compound	space group	case	functional	remark	result
amorphous Ga₁₅La₃₀Ca₅₅	-	-	ML-r²SCAN+rVV10	a learned potential made the glass	energy of formation -0.02 eV/atom
amorphous Si₁₄In₉Te₇₇	-	-	ML-r²SCAN with HSE06's shift	a learned potential made the glass; this method failed a lab check	predicted Tauc optical gap 0.83 eV
cubic ZrV₃N₄	Pm3̄m	neutral missing Zr atom (Va(Zr)), Zr-rich	ML-r2SCAN meta-GGA	-	defect formation enthalpy ΔH_f 3.25 eV
orthorhombic Yb₃PaO₇	Cmcm	-	ML-DD-r²SCANH	-	predicted E_gap 4.75 eV
Ni₃Sn₄ deposited on AlGaN₂(0001)	-	-	ML-r2SCAN meta-GGA	-	γ_int 1.58 J m⁻²
orthorhombic Sn₂O₃(OH)	Pmc2₁	-	ML-r²SCAN+U	-	hole effective mass m_p* 2.34 m0
cubic Cu₆SnWS₈	F4̄3m	neutral missing S atom (VS), S-rich	ML-r2SCAN meta-GGA	-	defect formation enthalpy ΔH_f 2.19 eV
interface of GaAs₁₋ₓPₓ (x = 0.4375) with AlₓGa₁₋ₓAs (x = 0.625), coherently strained to (110)-oriented GaAs	-	-	ML-HSE06 + spin-orbit coupling	this method failed a lab check	ΔE_c (Al₀.₆₂₅Ga₀.₃₇₅As relative to GaAs₀.₅₆₂₅P₀.₄₃₇₅) 0.14 eV
tetragonal Pa₂Co₂Ni₂GaZn	P4̄m2	-	ML-r2SCAN meta-GGA	-	heat of formation -0.30 eV/atom
interface of ZnₓCd₁₋ₓSe (x = 0.6875) with GaAs, coherently strained to (110)-oriented GaAs	-	-	ML-HSE06 + spin-orbit coupling	this method failed a lab check	ΔE_c (GaAs relative to Zn₀.₆₈₇₅Cd₀.₃₁₂₅Se) 0.17 eV
cubic NbRuP	F4̄3m	-	ML-r²SCAN+rVV10	-	heat of formation -0.77 eV/atom
interface of In₀.₈₁₂₅Ga₀.₁₈₇₅As₀.₈₇₅Sb₀.₁₂₅ with AlₓGa₁₋ₓAs (x = 0.0625), coherently strained to (001)-oriented In₀.₁₂₅Ga₀.₈₇₅As	-	-	ML-HSE06 + spin-orbit coupling	this method failed a lab check	ΔE_c (Al₀.₀₆₂₅Ga₀.₉₃₇₅As relative to In₀.₈₁₂₅Ga₀.₁₈₇₅As₀.₈₇₅Sb₀.₁₂₅) 0.52 eV